# Predictions of a model fitted to DFT for possibly hypothetical materials (not calculations)

formula, space group, method, remark, maximum zone-center phonon frequency (no LO-TO splitting) [cm-1]
VCu2CsSe4, "Ama2, no. 40", ML-r²SCANh, without LO-TO splitting, 382
Ag3CdBr11, "Ibam, no. 72", ML-r²SCAN+rVV10, without LO-TO splitting, 232